Ba$_2$H$_6$Mg in No. 164, (01$\bar{1}$1)-oriented surface, from the bulk band edges | ML-r2SCAN | electron affinity (EA): 1.55 eV
HfVO3 in P63/mmc, (10-10) surface, from the bulk band edges | ML-HSE06 | electron affinity (EA): 1.80 eV
GeSe2 in Ibam, (010) surface, from the bulk band edges | ML-HSE06 | electron affinity (EA): 4.49 eV
PSbSnZn in No. 9, (101)-oriented surface, from the bulk band edges | ML-HSE06 | electron affinity (EA): 3.94 eV
MgO$_{10}$P$_2$V$_2$ in No. 14, (10$\bar{1}$)-oriented surface, from the bulk band edges | ML-r2SCAN+U | electron affinity (EA): 4.95 eV
ordered ZrSi$_{1.5}$Sn$_{0.5}$O$_6$ in No. 14, (10$\bar{1}$)-oriented surface, from the bulk band edges | ML-r2SCAN+U | electron affinity (EA): 3.20 eV
F$_3$La in No. 176, (21$\bar{3}$0)-oriented surface, from the bulk band edges | ML-HSE06 | electron affinity (EA): 0.93 eV
Al$_3$C$_3$Y in No. 194, (11$\bar{2}$0)-oriented surface, from the bulk band edges | ML-r2SCAN | electron affinity (EA): 3.79 eV
CuMoO$_4$ in No. 11, (120)-oriented surface, from the bulk band edges | ML-r2SCAN | electron affinity (EA): 5.89 eV
BiSe$_2$ in No. 4, (100)-oriented surface, from the bulk band edges | ML-r2SCAN+rVV10 | electron affinity (EA): 4.51 eV
Na$_2$O$_6$SiTe in No. 12, (110)-oriented surface, from the bulk band edges | ML-r2SCAN | electron affinity (EA): 2.82 eV
H$_5$O$_{10}$P$_3$ in No. 23, (001)-oriented surface, from the bulk band edges | ML-r2SCAN+rVV10 | electron affinity (EA): 1.79 eV
F$_6$PtSr in No. 148, (10$\bar{1}$1)-oriented surface, from the bulk band edges | ML-r2SCAN+U | electron affinity (EA): 4.85 eV
Mg$_2$N$_3$Ta in No. 15, (20$\bar{1}$)-oriented surface, from the bulk band edges | ML-r2SCAN | electron affinity (EA): 2.75 eV
Ba3PdSe2 in Immm, (010) surface, from the bulk band edges | ML-r2SCAN+rVV10 | electron affinity (EA): 2.27 eV
Cu$_2$Ge in No. 225, (331)-oriented surface, from the bulk band edges | ML-HSE06 | electron affinity (EA): 4.09 eV